# Machine-learning estimates for possibly hypothetical materials

InZr8Gd6N13 (space group P-31m) by ML-DFT (r2SCAN) -> formation energy -1.72 eV/atom